# Neural-network predictions for real and hypothetical materials (not calculations)

ML-r2SCAN predicts that AsAlTeO6 in No. 149 has a phonon cutoff frequency of 784 cm-1.
ML-r2SCAN+rVV10 gives Sr2AlSbS5 in Cmc21 a phonon cutoff frequency of 502 cm-1.
ML-r2SCAN+U gives PdFe2Sb2(PO4)6 in R-3 a phonon cutoff frequency of 1250 cm-1.
ML-r2SCAN gives RbErAs2O7 in P21/c a phonon cutoff frequency of 978 cm-1.
ML-r2SCAN+rVV10 gives ScBi2Cu2O4Se2 in No. 139 a phonon cutoff frequency of 609 cm-1.
ML-r2SCAN gives Mg3Si in No. 86 a phonon cutoff frequency of 358 cm-1.
ML-r2SCAN gives Gd3BeCrS7 in No. 173 a phonon cutoff frequency of 553 cm-1.
ML-r2SCAN+rVV10 predicts that Cs2CaSnI6 in No. 14 has a phonon cutoff frequency of 198 cm-1.
ML-r2SCAN gives Dy2HfO5 in No. 62 a phonon cutoff frequency of 781 cm-1.
ML-r2SCAN gives Ag16ScGa7B8S32 in No. 82 a phonon cutoff frequency of 649 cm-1.
ML-r2SCAN predicts that TiNb2VMo2C6 in No. 156 has a phonon cutoff frequency of 764 cm-1.
ML-r2SCAN gives Ti4Ni7Ge6 in No. 218 a phonon cutoff frequency of 314 cm-1.